Estimates, from a fitted model

For each compound: ML-estimated band gap [electron-volts]; ML-estimated melting point [kelvins]; ML-estimated volume per atom [Å³]
Ge$_{0.09}$Sn$_{0.91}$Sb$_{2}$Te$_{4}$: 0.35, 827, 31.8
PrGa$_{0.3}$B$_{0.7}$O$_{3}$: 5.14, 1751, 11.84
Cs$_{2}$CdGeS$_{4}$: 3.29, 1117, 30.9
Ba$_{3}$Bi$_{2}$Se$_{8}$Sn: 0.87, 1251, 30.6
Sr$_{3.23}$Y$_{0.77}$Bi$_{3}$: 0.37, 1682, 35.7
monoclinic AgLaSiSe$_{4}$ (P2$_{1}$/c): 2.43, 1260, 25.1
Rb$_{0.3}$Cs$_{3.7}$PbBr$_{6}$: 3.85, 826, 42.5
Tl$_{2}$P$_{2}$PdS$_{6}$: 1.89, 810, 24.6
LiGdBr$_{4}$: 5.08, 863, 28.1
KRb2VS4 (Fddd): 2.29, 1011, 30.3
Ba$_{2}$Ca$_{0.12}$Zn$_{0.88}$WO$_{6}$: 3.72, 1930, 13.51
Cs$_{3}$InCl$_{6}$: 4.89, 900, 35.0
FeAg2GeSe4: 1.26, 960, 24.2
Lu$_{3}$Mn$_{6}$Rb$_{2}$Sb$_{8}$: 0.30, 1350, 28.1
Li3Sb2Br9: 2.73, 630, 29.3
Li$_{2}$In$_{2}$GeS$_{5.9}$Te$_{0.1}$: 3.30, 1129, 22.7